Properties predicted by machine learning for materials that may not exist (not simulated directly)

When non-crystalline Al0.68Mg0.28Y0.04Ox is calculated with ML-r2SCAN with HSE06's shift (remark: a learned potential made the glass; this method failed a lab check), the predicted Tauc gap energy ET is 5.3 eV. We ran ML-r2SCAN on the (010) surface of AlAs3Pb4O8 in No. 15 and found that its surface energy is 0.3 J/m2. When CaIrRu in Imma is calculated with ML-r2SCAN, the plasma frequency ωp is 4.7 eV. When Mg2Sn (magnesium stannide) in No. 194 is calculated with ML-r2SCAN, the shear modulus G is 19 GPa. When non-crystalline Ge–Te–Se (8 at.% Ge, 63 at.% Te and 29 at.% Se) is calculated with ML-r2SCAN+rVV10 (remark: a learned potential made the glass), the Young's modulus is 18 GPa. We ran ML-r2SCAN on KHf2H6 in Immm and found that its formation energy is -0.4 eV per atom. When cobalt at the magnesium position in ordered Mg0.5Zn0.5Se in No. 31 is calculated with ML-HSE06 (remark: further charges may be stable), the transition level ε(0/-1) measured from the VBM is 2.7 eV. When Sc2RaO4 in No. 2 is calculated with ML-HSE06, the predicted band gap is 4.9 eV. We ran ML-r2SCAN+rVV10 on the polar orthorhombic hafnia-type HfO2(100)/Zn(0001) interface (remark: this method failed a lab check) and found that its interfacial work of separation is 0.5 J/m2. We ran ML-r2SCAN with hybrid band edges on a-Ta0.9Hf0.1O2.45 on top of AlGaAs2 (remark: a learned potential made the glass; this method failed a lab check) and found that its conduction band offset (barrier for electrons) is 0.4 eV. We ran ML-r2SCAN on the (100) surface of Y4RuZn in C2/c and found that its work function Φ is 2.9 eV. We ran an ML model of a dielectric-dependent hybrid + SOC on Sr0.5Pb0.5HfO3/BaTi0.75Ge0.25O3 on KTaO3(001) (remark: this method failed a lab check) and found that its band offset CBM(BaTi0.75Ge0.25O3) − CBM(Sr0.5Pb0.5HfO3) is -1.2 eV.